Estimates, from a fitted model

Columns: ML-estimated atomic volume [Å³ per atom]; ML-estimated formation energy [eV/atom]; ML-estimated melting temperature T_m [K]; ML-estimated Debye temperature Θ_D [K]
Na2Zn3Pb4Se12 (P-1, No. 2): 27 -0.57 870 159
RbNaMg2Si4O10F2: 12.5 -3.2 1500 566
CoP2Pb2O8: 13.7 -2.0 1300 313
VFeH2S5: 17.5 -0.55 780 260
BBa2Cl17Hf6: 25 -2.1 1100 195
Co2H6PbCB2O10: 9.5 -1.5 870 397
LaH9C3Br3N2: 13.7 -0.57 580 223
HfZrAuP: 17.9 -1.0 2000 296